Approximate values from a learned model for materials that may not exist (not first-principles results)

- amorphous hafnium silicon yttrium oxynitride (Hf$_{0.6}$Si$_{0.24}$Y$_{0.16}$O$_{1.303}$N$_{0.411}$): ML-r²SCAN with HSE06's shift (remark: a learned potential made the glass; this method failed a lab check) estimated Tauc gap 4.12 eV
- amorphous aluminum silicon oxynitride (Al$_{0.56}$Si$_{0.44}$O$_{1.428}$N$_{0.195}$): ML-r²SCAN with HSE06's shift (remark: a learned potential made the glass; this method failed a lab check) estimated Tauc gap 5.77 eV
- amorphous Ge30As19Zn51: ML-r²SCAN with HSE06's shift (remark: a learned potential made the glass; this method failed a lab check) estimated Tauc gap 0.93 eV
- amorphous Si27Al25Zr25Hf23 oxide: ML-r²SCAN with HSE06's shift (remark: a learned potential made the glass; this method failed a lab check) estimated Tauc gap 5.58 eV